Estimated by a model fitted to DFT

formula & space group & case & functional & result \\
\hline
Ge & - & Y_Ge bound to a nearest-neighbour Ge vacancy [-2], diamond-cubic & surrogate HSE06 & migration barrier 1.97 eV \\
SiO2 & P3221 & I(i)(-1), α-quartz & estimated r2SCAN & migration energy 0.35 eV \\
ZnTe & F-43m & hydrogen migration by the interstitial mechanism, zinc-blende, charge -1 & ML-predicted r2SCAN & migration barrier 0.84 eV \\
3C-silicon carbide & - & vacancy-mediated vanadium diffusion on the silicon sublattice, charge state -1 & ML-DFT-r2SCAN & migration barrier 4.34 eV \\
WSe2 & P63/mmc & Mo interstitial, q = +3, bulk 2H & ML-predicted r2SCAN & hopping barrier for long-range diffusion 1.64 eV \\
BeO & P63mc & Au on interstitial sites in the 0 charge state, wurtzite & surrogate r2SCAN & hopping barrier for long-range diffusion 0.87 eV \\
HfZrO4 & - & Mn(i)(+2), ordered ferroelectric & surrogate HSE06 & diffusion barrier 2.42 eV \\
NiSi2 & Fm-3m & Ag substituting Si and migrating via a Si vacancy, fluorite-type & ML-estimated r2SCAN & rate-limiting migration barrier 2.04 eV \\
wurtzite ZnO & - & Fe substituting Zn and migrating via a Zn vacancy in charge state -2 & ML-estimated HSE06 & migration barrier 1.13 eV \\
zircon, ZrSiO4 & - & interstitial S in charge state -2 & estimated HSE06 & long-range migration barrier 0.43 eV \\
GeO2 & P42/mnm & vanadium migration by the interstitial mechanism, rutile, charge +1 & estimated r²SCAN & migration barrier 0.92 eV \\
Ir & Fm-3m & strontium migration by the vacancy mechanism, fcc, on Ir's site, paired with a vacancy of Ir & estimated r2SCAN & migration enthalpy 2.65 eV \\
C & Fd-3m & vacancy-mediated calcium diffusion, diamond-cubic, on C's site, paired with a vacancy of C, charge -2 & ML-estimated HSE06 & energy barrier for diffusion (excluding formation) 8.63 eV \\
AlAs & - & Zn_i [0], zinc-blende & estimated HSE06 & energy barrier for diffusion (excluding formation) 0.88 eV \\
bcc Mo & - & F on Mo moving with a neighbouring V_Mo & ML-predicted r2SCAN & rate-limiting migration barrier 1.25 eV \\
ZrO2 & P21/c & +2 state of Ru(i), monoclinic & ML-HSE06 & kinetic barrier to long-range diffusion 3.41 eV \\
silicon & - & Nb in interstitial configuration, q = 0 & estimated r2SCAN & long-range migration barrier 2.3 eV \\
CdTe & F-43m & +2 state of diffusing Ru interstitials, zinc-blende & surrogate r2SCAN & long-range migration barrier 0.93 eV \\
InGaAs2 & P-4m2 & interstitially diffusing Si in the +4 charge state, ordered zinc-blende & surrogate r2SCAN & energy barrier for diffusion (excluding formation) 1.39 eV \\
zinc-blende GaAs & - & Li_Ga + V_Ga complex in charge state -5 & estimated r2SCAN & migration energy 1.76 eV \\
SnO2 & P42/mnm & interstitial Si [+2], rutile & estimated HSE06 & long-range migration barrier 1.36 eV \\
GaN & - & Fe atom at an interstitial site in the 0 charge state, wurtzite & surrogate HSE06 & migration energy 0.9 eV \\
CaF2 & Fm-3m & Cl on the F site paired with a F vacancy in charge state +1, fluorite-type & estimated HSE06 & migration enthalpy 1.78 eV \\
rock-salt MgO & - & Co atom at an interstitial site in charge state +3 & ML-predicted HSE06 & activation energy for migration 0.92 eV \\
ZnS & F-43m & diffusing La interstitials with charge +3, zinc-blende & ML-predicted HSE06 & long-range migration barrier 1.33 eV \\
BN & - & Co_int^+3, zinc-blende & estimated r2SCAN & activation energy for migration 3 eV \\
fluorite-type CoSi2 & - & vacancy-assisted Zr on Si sites (with V_Si) & estimated r2SCAN & migration barrier 2.21 eV \\
orthorhombic NiSi & - & Co(Si) diffusing via V(Si) & estimated r2SCAN & hopping barrier for long-range diffusion 1.75 eV \\
HfSiO4 & - & Au(i)(+3), zircon-type & ML-predicted r2SCAN & long-range migration barrier 0.91 eV \\
Sc2O3 & Ia-3 & B atom at an interstitial site [-1], bixbyite & surrogate r2SCAN & migration barrier 2.09 eV \\
TiN & Fm-3m & vacancy-mediated ruthenium diffusion, rock-salt, on N's site, paired with a vacancy of N & surrogate r2SCAN & kinetic barrier to long-range diffusion 3.79 eV \\
Y2O3 & - & vacancy-assisted B on Y sites (with V_Y) with charge -3, bixbyite & surrogate HSE06 & rate-limiting migration barrier 2.2 eV \\